Estimates, from a fitted model

For each compound: ML-estimated index n; ML-estimated rigidity modulus [GPa]
Br13 Cs6 Na1 Nd2, 1.70 7.0
In2 O7 Sn2, 2.06 86
Ca2 F2 O1, 1.58 53
Cs2 I2 Na1 Nb1 O9, 1.85 18.0
Br5 In3 Zn1, 2.30 7.7
Rb2Zn2S3O12, 1.57 20.3
La₀.₁₂Ho₂.₈₈NbO₇, 2.09 78
MgGa6RuO12, 2.03 74
Cl12 Cs18 Mg1 O4, 1.63 7.7
Ca1 Na2 O14 S2 Si3, 1.55 36.4
Sr3Y2O6, 1.88 55
BaMg₀.₉₆Fe₀.₀₄SiO₄, 1.66 40.4
monoclinic Ga1 O2 Tl1 [C2/c, no. 15], 2.17 25.5
Br2 C1 Rh2, 2.72 16.3
C₀.₇Co₀.₃O₂, 1.72 14.6
Ba2 F2 Ge1 O2, 1.84 25.6
F7 Fe1 K2 Mg1, 1.44 34.4
chalcopyrite BeSiP₂, 2.97 72
B4 Ca1 S7, 2.43 40.6
Cd1 F3 Na1, 1.43 22.9
Ca2NiSi2O7, 1.67 38.3
NaNiCl3, 1.71 10.9
As2 Br2 Cd5 O7, 1.98 21.3
AgAl(GeO3)2, 1.83 54